Estimated by a model fitted to DFT

## 4H-SiC, Sb_C substitution next to a carbon atom at an interstitial site
ML-predicted HSE06 results
energy lowering upon pairing, Sb_C(+1) + C_i(+1) → Sb_C–C_i(+2): -0.01 eV

## β-Si3N4, B_Si-Re_Si complex
surrogate HSE06 results
binding energy (positive if they attract) (B_Si(-1) + Re_Si(0) → B_Si–Re_Si(-1)): 0.28 eV

## CuAu-type InGaAs2, empty As lattice site next to the In monovacancy, an ordered alloy
ML-HSE06 results
binding energy (positive if they attract) (v_As(+1) + v_In(-2) + e⁻ → v_As–v_In(-2)): 1.45 eV

## zinc-blende CdTe, Na at a Cd site paired with a Co interstitial
ML-HSE06 results
binding energy (positive if they attract) (Fermi level at mid-gap): 0.5 eV

## sinoite (Si2N2O), nearest-neighbour pair of Ti substituting for Si and a single Sb atom replacing Si
ML-HSE06 results
binding energy when E_F lies at mid-gap: 0.21 eV

## rhombohedral LaAlO3 (R-3c), Ta on La's site next to interstitial Al
estimated HSE06 results
fixed-charge binding energy for Ta_La(+1) + Al_i(+3) → Ta_La–Al_i(+4): 0.42 eV

## HfO2 (Pca21), lutetium substituting for hafnium paired with tungsten on the hafnium site
ML-predicted HSE06 results
binding energy, neutral complex from neutral partners: 3.15 eV

## antiferrodistortive SrTiO3, Hf on Ti's site next to Y on Ti's site
ML-predicted HSE06 results
binding energy at E_F = the conduction band's bottom: -0.19 eV

## h-BN (P63/mmc), complex of substitutional B on the N sublattice and a F_i interstitial
estimated HSE06 results
binding energy associated with B_N(+1) + F_i(+1) → B_N–F_i(+2): 2.66 eV

## sphalerite ZnTe, nearest-neighbour configuration of Cl occupying one Te site and Sr at a site normally held by Zn
ML-HSE06 results
binding energy (positive if they attract) (Fermi level at the valence band's top): 0.58 eV

## diamond-cubic Ge, interstitial C atom with the O interstitial as its nearest neighbour
ML-predicted HSE06 results
binding energy (positive if they attract) (Fermi level at mid-gap): 1.26 eV

## crystalline InGaZnO4, with Ga and Zn ordered in rows, complex of iron on the indium site and tin in place of one gallium atom
ML-estimated HSE06 results
fixed-charge binding energy (q = 0): 0.38 eV